Machine-learning estimates, not calculations

Within ML-estimated r²SCAN+rVV10, P4_2/mnm ruthenium dioxide (100)/F-43m zinc sulfide (110) (remark: this method failed a lab check: work of separation) is found to have a work per unit area to separate the interface into two free surfaces of 0.62 J/m^2.

Pm-3n V3Ge(110)/F-43m zinc selenide (110) was studied in ML-estimated r²SCAN+rVV10 (remark: this method failed a lab check: work of separation), where its work per unit area to separate the interface into two free surfaces equals 2.61 J/m^2.

Within ML-estimated r²SCAN+rVV10, Mo(110) on CdF2(111) (fluorite structure) (remark: this method failed a lab check: a work of adhesion's change between two substrates) is found to have a reversible work per unit area to separate the interface into two free surfaces of 1.36 J/m^2.

P2_13 zirconium oxysulfide (100)/P6_3/mmc molybdenum ditelluride (0001) was studied in ML-estimated r²SCAN+rVV10, where its work per unit area to separate the interface into two free surfaces equals 0.52 J/m^2.

Within ML-estimated r²SCAN+rVV10, Fm-3m yttrium dodecaboride (110)/R-3 MgPdF6(01-12) (remark: this method failed a lab check: work of separation) is found to have a work per unit area to separate the interface into two free surfaces of 3.88 J/m^2.

Pbam Y4C5(010)/P2_1/c lanthanum tantalate (011) was studied in ML-estimated r²SCAN+rVV10 (remark: this method failed a lab check: work of separation), where its work per unit area to separate the interface into two free surfaces equals 1.61 J/m^2.

Fm-3m Al(111) on Cmcm YGe(010) was studied in ML-estimated r²SCAN+rVV10, where its work per unit area to separate the interface into two free surfaces equals 1.82 J/m^2.

Within ML-estimated r²SCAN+rVV10, P6_3/mmc dysprosium(0001)/P6_222 niobium digermanide (0001) is found to have a work per unit area to separate the interface into two free surfaces of 3.15 J/m^2.

Within ML-estimated r²SCAN+rVV10, Fm-3m Ir(100) on Pmmn TaNi3(100) is found to have a work per unit area to separate the interface into two free surfaces of 5.67 J/m^2.

Within ML-estimated r²SCAN+rVV10, Pm-3m HoTl(110)/Fm-3m copper(111) is found to have a work per unit area to separate the interface into two free surfaces of 2.59 J/m^2.

Within ML-estimated r²SCAN+rVV10, Im-3m chromium(100)/P6_3/mmc strontium(10-11) is found to have a work per unit area to separate the interface into two free surfaces of 1.43 J/m^2.

Within ML-estimated r²SCAN+rVV10, Fm-3m TaC(100) on Pm-3m ZrRu(110) is found to have a work per unit area to separate the interface into two free surfaces of 3.35 J/m^2.

R-3m strontium cyanamide (11-20)/Fm-3m chromium nitride (100) was studied in ML-estimated r²SCAN+rVV10, where its work per unit area to separate the interface into two free surfaces equals 1.11 J/m^2.

Within ML-estimated r²SCAN+rVV10, Fm-3m titanium carbide (100)/R-3m Bi2Te2Se(0001) (remark: this method failed a lab check: work of separation) is found to have a work per unit area to separate the interface into two free surfaces of 0.42 J/m^2.

I4/m Ti5Se4(100) on Fd-3m HfW2(111) was studied in ML-estimated r²SCAN+rVV10, where its work per unit area to separate the interface into two free surfaces equals 2.23 J/m^2.

Fm-3m magnesium sulfide (100)/P6_3mc aluminum nitride (10-10) was studied in ML-estimated r²SCAN+rVV10, where its work per unit area to separate the interface into two free surfaces equals 1.12 J/m^2.